Calculated results with some random noise added

{"formula": "m-HfO2", "case": "Hf-site Si adjacent to interstitial N", "xc": "approximate HSE", "remark": "the host may rearrange around Si_Hf–N_i(-3)", "transition level ε(1−/3−) measured from the VBM [eV]": 3.47}